Estimates only: a machine-learned model predicted what each named method would give, and no value below is a calculation or measurement. Some random noise has been added.

Q: What is the ML-estimated HSE06 pair binding energy for F substituting for S and C at a site normally held by S side by side in ZnS (F-43m) (remark: all defects neutral)? A: 3.0 eV.
What does ML-estimated HSE06 give for the pair stabilization energy (energy saved by combining two neutral defects into a neutral complex) of an interstitial vanadium atom paired with one H atom in place of a host N atom at nearest-neighbour distance in wurtzite AlN? 2.6 eV.
For an overlayer of Ag(111) on N-ended ε-Fe2N-type Ta2N(-12-11) with 13.7 atoms of N per square nanometre at the buried interface (remark: this method has passed no lab check, and failed one on pairs that react), the relaxed interfacial work of separation at the ML-estimated r2SCAN+rVV10 level of theory is 1.0 J/m2.
Modelling the Si-on-O substitution in the first coordination shell of the Sb-on-Al substitution in rhombohedral LaAlO3 with ML-estimated HSE06, one finds that the binding energy (drop in energy from two distant neutral defects to one neutral pair) is 3.8 eV.
Within the ML-estimated r2SCAN approximation, the segregation energy per atom (most stable interface position minus a position inside the semiconductor) for Ca5Si3 on Ge(111) with the Al-on-Ge substitution at the interface (remark: an idealized interface) takes the value -0.34 eV.
As for Br on the As sublattice directly beside vanadium on the Ga sublattice in GaAs, the neutral-pair binding energy with ML-estimated HSE06 comes out at 0.51 eV.
What does ML-estimated HSE06 give for the neutral-state binding energy of an extra Co atom between lattice sites trapped at the V_Ga defect in Ga2O3 (C2/m)? about 9.97 eV.
If you need the incremental interstitial binding energy for Ge containing an extra Pd atom between lattice sites attached to a dopant-vacancy complex of composition Se3V (remark: all defects neutral), ML-estimated HSE06 gives about 1.7 eV.
